Estimates for ideal, clean interfaces

Q: What does ML-estimated r2SCAN+rVV10 give for the hexagonal WSe2(0001)/rhombohedral NaTmS2(10-14) interface?
A: The work per unit area to separate the interface into two free surfaces is 0.33 J m-2.

Q: What does ML-estimated r2SCAN+rVV10 give for the monoclinic HfO2(10-1)/tetragonal CsN3(101) interface?
A: The work per unit area to separate the interface into two free surfaces is 0.88 J m-2.

Q: What does ML-estimated r2SCAN+rVV10 give for the hexagonal Y5Ge3(10-10)/hexagonal MoP(10-10) interface?
A: The work per unit area to separate the interface into two free surfaces is 3.15 J m-2.

Q: What does ML-estimated r2SCAN+rVV10 give for the Cu3Au(111)/Mo2N(101) (anti-anatase structure) interface (remark: this method has passed no lab check, and failed one on pairs that react)?
A: The reversible work per unit area to separate the interface into two free surfaces is 2.75 J m-2.

Q: What does ML-estimated r2SCAN+rVV10 give for the hexagonal LaSeF(10-10)/orthorhombic Li2PdO2(011) interface?
A: The work per unit area to separate the interface into two free surfaces is 0.37 J m-2.

Q: What does ML-estimated r2SCAN+rVV10 give for the orthorhombic Cs2P3(111)/cubic AlSb(110) interface?
A: The work per unit area to separate the interface into two free surfaces is 0.32 J m-2.

Task: estimate the ML-estimated r2SCAN+rVV10 result for the cubic ThTe(110)/cubic LaRh2(111) interface.
Answer: work per unit area to separate the interface into two free surfaces 2.39 J m-2

Q: What does ML-estimated r2SCAN+rVV10 give for I4/mcm Mo5Si3(110) on Pnma YScO3(001) (remark: this method failed a lab check: work of separation)?
A: The work per unit area to separate the interface into two free surfaces is 1.8 J m-2.